compound & space group & case & method & ionisation energy [eV] \\
\hline
ZnGa2As2O7 & R32, #155 & (10-14) face, from the bulk band edges & ML-HSE & 7.29 \\